formula, symmetry, theory, result
Be6Br2IN3, #164, ML-r2SCAN+rVV10, electron density of states mass 0.65 m_e
S3Th, #11, ML-r2SCAN+rVV10, vibrational free energy (1000 K) -365 meV/atom
Au6Ga8Sr, #148, ML-r2SCAN+rVV10, lowest plasma frequency 3.69 eV
AlGaSc2U2Y4, #8, ML-DFT-r2SCAN, predicted band gap with spin-orbit coupling 0.00 eV
O10Te2V2Zn, #2, ML-DFT-r2SCAN, r2SCAN gap without the coupling 2.15 eV
Au2CaO4, #88, ML-DFT-r2SCAN, r2SCAN gap without the coupling 2.03 eV
Zn3CdGeBr8Cl2, P-1, ML-r2SCAN+rVV10 shifted to the HSE06 gap, onset of direct absorption at 1 per μm 4.09 eV
aluminum arsenate, #65, ML-r2SCAN shifted to the HSE06 gap, refractive index at long wavelengths 1.88
C8H10K4O13, #5, ML-DFT-r2SCAN, mean longitudinal polar phonon 35.0 meV
Ag8Be3Ge4S16Zn (114), #82, ML-DFT-r2SCAN, filled surface states above valence top 0.336 eV
Sm2Pd2O7, Fd-3m, ML-DFT-r2SCAN, strongest infrared line's intensity 3640 km/mol
SnSrV, #194, ML-DFT-r2SCAN, formation energy with spin-orbit coupling -0.34 eV/atom